ML-r2SCAN+rVV10 predicts that the (115) surface of TiMnAuP (space group Amm2) has an E$_{vac}$ − E$_{F}$ of 4.40 eV.